Estimates for ideal, clean interfaces

{"compound": "Pm-3m ScAl3(111) on P-6m2 GaSe(0001)", "method": "ML-predicted r2SCAN+rVV10", "remark": "this method failed a lab check: work of separation", "work of separation W_sep [J/m^2]": 0.42}
{"compound": "W(110) on BaF2(110) (fluorite structure)", "method": "ML-predicted r2SCAN+rVV10", "remark": "this method failed a lab check: a work of adhesion's change between two substrates", "work of separation W_sep [J/m^2]": 0.61}
{"compound": "BaCl₂ (100)/TeO₂ (101) junction", "method": "ML-predicted r2SCAN+rVV10", "work of separation W_sep [J/m^2]": 0.48}
{"compound": "CrB (021)/Bi (011̄2) junction", "method": "ML-predicted r2SCAN+rVV10", "work of separation W_sep [J/m^2]": 3.12}
{"compound": "BP (111)A/hexagonal MoS₂ (0001) junction", "method": "ML-predicted r2SCAN+rVV10", "work of separation W_sep [J/m^2]": 1.06}
{"compound": "trigonal La₂O₃ (0001)/B₆O (101̄1) junction", "method": "ML-predicted r2SCAN+rVV10", "work of separation W_sep [J/m^2]": 2.68}
{"compound": "Sr (001) on scheelite-structured CaWO₄ (112)", "method": "ML-predicted r2SCAN+rVV10", "remark": "this method failed a lab check: a work of adhesion's change between two substrates", "work of separation W_sep [J/m^2]": 0.87}
{"compound": "Pnna BiTaO4(010) on R-3 ZnSnF6(01-12)", "method": "ML-predicted r2SCAN+rVV10", "work of separation W_sep [J/m^2]": 0.29}